crystalline MoNi/amorphous HfO2 by ML-r2SCAN meta-GGA (remark: a learned potential made the glass) -> unrelaxed work of adhesion 2.63 J/m²
BaTa/amorphous HfSiO4, with 2 interfacial O atoms per nm² by ML-r2SCAN meta-GGA (remark: a learned potential made the glass) -> unrelaxed work of adhesion 2.27 J/m²
TcBi/amorphous ZrO2 by ML-r2SCAN meta-GGA (remark: a learned potential made the glass) -> unrelaxed work of adhesion 0.13 J/m²
crystalline Ru3TiC4 on amorphous Al2O3 by ML-r2SCAN meta-GGA (remark: a learned potential made the glass) -> unrelaxed work of adhesion 1.42 J/m²
IrPt/amorphous SiO2 by ML-r2SCAN meta-GGA (remark: a learned potential made the glass) -> unrelaxed work of adhesion 0.39 J/m²
crystalline Rh3AlC4/amorphous Al2O3, with 2 interfacial O atoms per nm² by ML-r2SCAN meta-GGA (remark: a learned potential made the glass) -> unrelaxed work of adhesion 2.39 J/m²
crystalline Rh3Ti on amorphous ZrO2 by ML-r2SCAN meta-GGA (remark: a learned potential made the glass) -> unrelaxed work of adhesion 2.92 J/m²
crystalline Nb3Hf/amorphous Al2O3 by ML-r2SCAN meta-GGA (remark: a learned potential made the glass) -> unrelaxed work of adhesion 3.33 J/m²